Machine-learning estimates, not calculations

| compound | method | remark | work of separation [J/m2] |
|---|---|---|---|
| film of fluorite-type PtIn<sub>2</sub>(111) on cubic ZnS(110) | ML-r2SCAN+rVV10 | this method failed a lab check: work of separation | 0.66 |
| film of orthorhombic ScGe<sub>2</sub>(010) on tetragonal CrO<sub>2</sub>(100) | ML-r2SCAN+rVV10 | - | 2.78 |
| film of rhombohedral Ti<sub>2</sub>O<sub>3</sub>(0001) on cubic Ge(111) | ML-r2SCAN+rVV10 | this method failed a lab check: work of separation | 1.28 |
| film of fcc Cu(111) on α-Ti<sub>3</sub>AlC<sub>2</sub>(0001) | ML-r2SCAN+rVV10 | - | 4.2 |
| film of tetragonal FePt(001) on α-Li<sub>3</sub>N(11-20) | ML-r2SCAN+rVV10 | this method failed a lab check: work of separation | 2.55 |
| film of fcc Cu(111) on orthorhombic Zr<sub>3</sub>AlN(021) | ML-r2SCAN+rVV10 | - | 3.54 |
| film of orthorhombic YSi(001) on orthorhombic Sr<sub>2</sub>Sn(101) | ML-r2SCAN+rVV10 | this method failed a lab check: work of separation | 1.38 |
| film of cubic ZrIr<sub>3</sub>(100) on rock-salt NbN(100) | ML-r2SCAN+rVV10 | - | 3.97 |
| film of cubic LaZn(100) on TiSi<sub>2</sub>(010) (Cmcm) | ML-r2SCAN+rVV10 | - | 2.93 |
| film of bct In(110) on antifluorite Na<sub>2</sub>Te(110) | ML-r2SCAN+rVV10 | this method failed a lab check: work of separation | 0.42 |
| film of tetragonal SnO(001) on cubic HgF<sub>2</sub>(110) | ML-r2SCAN+rVV10 | - | 1.15 |
| Im-3m Ta(111) on P63/mmc Ti2GaC(0001) | ML-r2SCAN+rVV10 | - | 4.01 |